Lu2AgGa in Amm2, orthorhombic by ML-DFT-r2SCAN => Debye temperature θD 234 K
Hf13Mn2In3P3 in R-3m by ML-DFT-r2SCAN => Debye temperature θD 299 K
Ti4MnSi7 in Pnma, orthorhombic by ML-DFT-r2SCAN => Debye temperature θD 699 K
La4Ag2Ir12Rh3 in Cm, monoclinic by ML-DFT-r2SCAN => Debye temperature θD 276 K
HfTi2N4 in Cmcm, orthorhombic by ML-DFT-r2SCAN => Debye temperature θD 714 K
LaNi4 in I4/m by ML-DFT-r2SCAN => Debye temperature θD 315 K
Na2Sr2(CO3)3 in Amm2, orthorhombic by ML-DFT-r2SCAN => Debye temperature θD 445 K
Ge2Ni12P7 in P-6 by ML-DFT-r2SCAN => Debye temperature θD 417 K
Sr12HfBe4Ge3N16 in P-1, triclinic by ML-DFT-r2SCAN => Debye temperature θD 414 K
HfFeRhIr in F-43m, cubic by ML-DFT-r2SCAN => Debye temperature θD 242 K
CsAgSiTe3 in P-1, triclinic by ML-r²SCAN+rVV10 => Debye temperature θD 119 K
CaMnRuAs2 in I-4m2, tetragonal by ML-DFT-r2SCAN => Debye temperature θD 270 K
Mg6Ga5Al in Immm, orthorhombic by ML-DFT-r2SCAN => Debye temperature θD 349 K
Sr4Al5 in P63/mmc by ML-DFT-r2SCAN => Debye temperature θD 309 K
La2HPbClO7 in Pnma by ML-DFT-r2SCAN => Debye temperature θD 301 K
CaCo2Ga2B in P4/mmm, tetragonal by ML-DFT-r2SCAN => Debye temperature θD 503 K
NaZn4Sb3 in R-3m, rhombohedral by ML-DFT-r2SCAN => Debye temperature θD 211 K
Rh2Ni in I4/mcm by ML-DFT-r2SCAN => Debye temperature θD 461 K
TaRhAu2 in I-4m2, tetragonal by ML-DFT-r2SCAN => Debye temperature θD 255 K
NdAsSe in P21/m by ML-r²SCAN+rVV10 => Debye temperature θD 302 K
Co4Zn3 in R-3 by ML-DFT-r2SCAN => Debye temperature θD 390 K
Ba5Sc4Zn4 in I4/m, tetragonal by ML-DFT-r2SCAN => Debye temperature θD 156 K
La2Fe2Si in Immm, orthorhombic by ML-DFT-r2SCAN => Debye temperature θD 225 K
ZrCo3Pb2S7 in R-3m, rhombohedral by ML-DFT-r2SCAN => Debye temperature θD 287 K